Estimates, from a fitted model

Columns: ML-estimated thermal conductivity [W/(cm K)]; ML-estimated mean atomic volume [Å³ per atom]; ML-estimated bulk modulus B [GPa]
Ba2.958Lu1.358Mn0.003Al0.582Fe0.099Si3O12: 0.023 14.79 108
RbCu2Au3O7: 0.029 15.37 55
RuSeNO5: 0.026 14.34 31.8
P2Pd2.95Zn0.05S8: 0.030 22.8 16.8
Lu3Ga5O12: 0.074 11.35 183
Sc3SeBr13: 0.008 32.5 12.2
Yb3Al5S12: 0.020 20.5 64
LaAgTe2: 0.009 30.2 44.5
AgSi2: 0.11 18.11 87
Cd3Sn3Sb2P4: 0.026 27.6 59
YNiPt: 0.14 17.09 144
Li4CrF7: 0.023 9.89 57
DySe: 0.21 23.2 84
MoO6Se: 0.035 13.90 32.2
SrAl2GeO6: 0.035 11.80 122
AgGaCr4S8 (F-43m): 0.023 18.20 94
Y2Os2SeO10: 0.026 13.21 103
S4SiTa4: 0.022 18.51 114
Ge0.95Bi0.05: 0.09 23.0 68
SbF5: 0.026 15.06 14.2
KTlTe2: 0.0063 35.0 17.8
Al0.36Ga0.64N: 0.33 11.10 203
Ag3NbS3.62Se0.38: 0.0067 24.8 28.1
K2YFeF8: 0.022 15.13 50
ZrC2N2O2: 0.049 14.24 39.2
RbP2: 0.011 30.3 15.8
DyLi2YbF8 (I4_1/a): 0.027 11.89 79
MgGeO2: 0.058 13.58 74
Cu3ScTe3: 0.014 22.4 53
K2O5: 0.013 17.35 20.4
CrSe0.95S0.05: 0.043 17.96 71
Ba0.95Zn0.05S: 0.025 31.7 47.6